Surrogate-model predictions for materials that may not exist:

ML-DFT (r2SCAN) run on Ca8Rh2Zn (space group Cm) finished: luminous transmittance T_lum for a 10 nm thin film = 42.2 %
ML-DFT (r2SCAN) run on Co2Pd3Pt3 (space group Pmmm, orthorhombic) finished: luminous transmittance T_lum for a 10 nm thin film = 17.4 %
ML-DFT (r2SCAN) run on Ni3Pt2Si8 (space group Cmmm, orthorhombic) finished: luminous transmittance T_lum for a 10 nm thin film = 28.5 %
ML-DFT (r2SCAN) run on V3O2 (space group Aem2, orthorhombic) finished: luminous transmittance T_lum for a 10 nm thin film = 20.9 %